# A fitted model's guesses (not calculations)

When a nitrogen dopant on a tellurium site in defect chalcopyrite ZnAl2Te4 is calculated with ML-r²SCAN+rVV10 with HSE06 band edges (remark: further charges may be stable), the acceptor level (-1/0) above Ev is 0.22 eV.

When a beryllium dopant on a germanium site in Ba2GeTe2Se2 in P2_1/m is calculated with ML-hybrid DFT (HSE06) (remark: further charges may be stable), the acceptor level (-1/0) above Ev is 0.38 eV.

When phosphorus on the indium site in Ba2InPO6 in Fm-3m is calculated with ML-hybrid DFT (HSE06) (remark: further charges may be stable), the acceptor level (-1/0) above Ev is 3.46 eV.

When cadmium on the indium site in AgCd2InS4 in I-42m is calculated with ML-r²SCAN+rVV10 with HSE06 band edges (remark: further charges may be stable), the acceptor level (-1/0) above Ev is 0.25 eV.

When a magnesium dopant on an aluminum site in CaAlF5 in C2/c is calculated with ML-DD-RSH-CAM (remark: further charges may be stable), the acceptor level (-1/0) above Ev is 4.50 eV.

When a chromium dopant on a magnesium site in LaMg2NbN4 in Pmn2_1 is calculated with ML-DD-RSH-CAM (remark: further charges may be stable), the acceptor level (-1/0) above Ev is 3.41 eV.

We ran ML-r²SCAN+rVV10 with HSE06 band edges on a platinum dopant on a barium site in BaPo in F-43m (remark: further charges may be stable) and found that its acceptor level (-1/0) above Ev is 1.25 eV.

When a magnesium dopant on a selenium site in Ag2CdGeTe2Se2 in C2 is calculated with ML-r²SCAN+rVV10 with HSE06 band edges (remark: further charges may be stable), the acceptor level (-1/0) above Ev is 0.68 eV.

When a silicon dopant on a boron site in AgBO2 in Cc is calculated with ML-hybrid DFT (HSE06) (remark: further charges may be stable), the acceptor level (-1/0) above Ev is 1.10 eV.

When a missing oxygen atom in C13H13BrCuN2O2 in P-1 is calculated with ML-DD-RSH-CAM (remark: further charges may be stable), the acceptor level (-1/0) above Ev is 3.80 eV.

We ran ML-hybrid DFT (HSE06) on a titanium dopant on a strontium site in SrCdIn2Bi2S8 in Cmcm (remark: further charges may be stable) and found that its acceptor level (-1/0) above Ev is 1.80 eV.

We ran ML-hybrid DFT (HSE06) on a nitrogen dopant on a selenium site in BaSe3 in P-42_1m (remark: further charges may be stable) and found that its acceptor level (-1/0) above Ev is 1.15 eV.

When a nitrogen dopant on a sulfur site in Na2S in Fm-3m is calculated with ML-hybrid DFT (HSE06) (remark: further charges may be stable), the acceptor level (-1/0) above Ev is 2.76 eV.

When a nickel dopant on a lithium site in LiZn2O2F in Cmc2_1 is calculated with ML-r²SCAN with HSE06 band edges (remark: further charges may be stable), the acceptor level (-1/0) above Ev is 4.05 eV.

We ran ML-DD-RSH-CAM on Zn on Y's site in AlY7O12 in C2/c (remark: further charges may be stable) and found that its acceptor level (-1/0) above Ev is 2.21 eV.

When a chromium dopant on a bismuth site in BiGaIr2S6 in P2_1/m is calculated with ML-r²SCAN with HSE06 band edges (remark: further charges may be stable), the acceptor level (-1/0) above Ev is 0.85 eV.

When a missing carbon atom in GeC in P6_3mc is calculated with ML-r²SCAN with HSE06 band edges (remark: further charges may be stable), the acceptor level (-1/0) above Ev is 2.14 eV.

When Sn on Sb's site in BaAgSb in P63/mmc is calculated with ML-hybrid DFT (HSE06) (remark: further charges may be stable), the acceptor level (-1/0) above Ev is 0.01 eV.

When a carbon dopant on a nitrogen site in rocksaline MgMoN2 is calculated with ML-r²SCAN with HSE06 band edges (remark: further charges may be stable), the acceptor level (-1/0) above Ev is 0.01 eV.

When a boron interstitial in SrBeScBO5 in Cm is calculated with ML-hybrid DFT (HSE06) (remark: further charges may be stable), the acceptor level (-1/0) above Ev is 4.66 eV.

When an antimony dopant on a tellurium site in BeTe in P6_3mc is calculated with ML-r²SCAN with HSE06 band edges (remark: further charges may be stable), the acceptor level (-1/0) above Ev is 0.32 eV.

When a lithium dopant on a calcium site in CaSiN2 in Cmce is calculated with ML-r²SCAN with HSE06 band edges (remark: further charges may be stable), the acceptor level (-1/0) above Ev is 0.46 eV.

When Br on Se's site in Si2SeS3 in Cm is calculated with ML-r²SCAN+rVV10 with HSE06 band edges (remark: further charges may be stable), the acceptor level (-1/0) above Ev is 2.56 eV.

When chlorine on the magnesium site in MgCl2·6H2O in C2/m is calculated with ML-hybrid DFT (HSE06) (remark: further charges may be stable), the acceptor level (-1/0) above Ev is 2.33 eV.

When an iron dopant on a lithium site in LiCe3S6 in Cmc2_1 is calculated with ML-hybrid DFT (HSE06) (remark: further charges may be stable), the acceptor level (-1/0) above Ev is 1.39 eV.

When a nitrogen dopant on an oxygen site in CaB2O4(I) is calculated with ML-hybrid DFT (HSE06) (remark: further charges may be stable), the acceptor level (-1/0) above Ev is 2.94 eV.

We ran ML-DD-RSH-CAM on V on Hf's site in Mg6CaHf(BO3)6 in R-3 (remark: further charges may be stable) and found that its acceptor level (-1/0) above Ev is 3.50 eV.

When a vanadium dopant on a tantalum site in Ta2O5 in C2/c is calculated with ML-r²SCAN with HSE06 band edges (remark: further charges may be stable), the acceptor level (-1/0) above Ev is 2.64 eV.

When interstitial H in CdMoSeO6 in P-421m is calculated with ML-r²SCAN+rVV10 with HSE06 band edges (remark: further charges may be stable), the acceptor level (-1/0) above Ev is 3.84 eV.

We ran ML-hybrid DFT (HSE06) on a missing tellurium atom in MnTe2 in Pnnm (remark: further charges may be stable) and found that its acceptor level (-1/0) above Ev is 0.49 eV.

When Mg on Sc's site in ScInSe2 in R3m is calculated with ML-hybrid DFT (HSE06) (remark: further charges may be stable), the acceptor level (-1/0) above Ev is 0.01 eV.

We ran ML-DD-RSH-CAM on a nitrogen interstitial in ThTaN3 in R3c (remark: further charges may be stable) and found that its acceptor level (-1/0) above Ev is 1.28 eV.